Surrogate-model predictions for possibly hypothetical materials (not simulated directly)

Ti3W (Immm), Ti and W on each other's sites, charge: 0
functional: ML-r²SCAN
ΔE for site exchange of a nearby atom pair: -0.05 eV

ordered GaTe0.375S0.625 (R3m), Zn substituting for Ga (Zn_Ga)
functional: ML-r2SCAN+rVV10 with HSE06 band edges
remark: further charges may be stable
(0/+) donor level above the valence band: 0.01 eV

R-3m YOF(0001) on I-42d CuInS2(110)
functional: ML-r2SCAN+rVV10 with HSE06 band edges
VBM of YOF relative to CuInS2: -2.58 eV

ilmenite-type CaSnO3(01-12) on Sr3P4(100)
functional: ML-r2SCAN+rVV10 with HSE06 band edges
VBM of CaSnO3 relative to Sr3P4: -3.27 eV

amorphous As31Ga8Si4Se57
functional: ML-r2SCAN+D3
remark: a learned potential made the glass
predicted band gap (tail states excluded): 1.69 eV

YPt2 on Si(100)
functional: ML-r2SCAN with HSE06 band edges
remark: this method failed a lab check
n-SBH: 0.49 eV

Ru2B3 on Ga2AsP(001)
functional: ML-r²SCAN
interfacial energy σ: 1.32 J/m2

LiZnBeAlSe4 (Pc)
functional: ML-r2SCAN and r2SCAN+rVV10
ε(0): 7.8

SrPd2AgSb2 (P-3m1)
functional: ML-r²SCAN
plasma frequency: 4.77 eV

Ta2OsAg (P4/mmm)
functional: ML-GGA-PBEsol
formation energy per atom: -0.02 eV atom⁻¹

TiAl(101) bonded to LiTaO3(10−10) (lithium niobate type)
functional: ML-r2SCAN+rVV10
remark: this method failed a lab check
separation work: 1.76 J/m2

CsGaS2 (C2/c)
functional: ML-r2SCAN+rVV10
remark: without LO-TO splitting
highest-frequency Γ mode without LO–TO splitting: 393 cm-1